Surrogate-model predictions

hexagonal BaAg5(10-10) grown on hexagonal BN(0001) / ML-estimated r2SCAN+rVV10 (remark: this method failed a lab check: work of separation) / work of separation 0.47 J/m²